compound  symmetry  case  theory  remark  result
a-Lu2O3–Ga2O3–SnO2 (31 mol% Lu2O3, 27.8 mol% Ga2O3, 41.3 mol% SnO2)  -  -  ML-r2SCAN+rVV10  a learned potential made the glass  formation energy -2.6 eV/atom
amorphous Zr53Ta30Ti9Y8 oxide  -  -  ML-r2SCAN+rVV10  a learned potential made the glass  density 6.2 g/cm³
ilmenite-type MgTiO3(10−14)–Os(0001) interface  -  -  ML-r2SCAN+rVV10  this method failed a lab check  work of separation 1.4 J/m²
Nb3Te contact on Si(111), with interfacial Er  -  -  ML-r²SCAN  -  interface energy -0.1 J/m²
hydrogen in tungsten at 850 K  -  -  ML-r²SCAN  -  free energy of segregation to grain boundaries -1.4 eV
a-Si0.5P0.5O1.64N0.41  -  -  ML-r2SCAN+rVV10  a learned potential made the glass  formation energy -2.3 eV/atom
triclinic SmGaB3C  P1, no. 1  -  ML-r²SCAN  -  shear modulus 107 GPa
Ca4Pt7  C2/m  neutral Ca vacancy, Ca-rich  ML-r²SCAN  -  formation energy 3.2 eV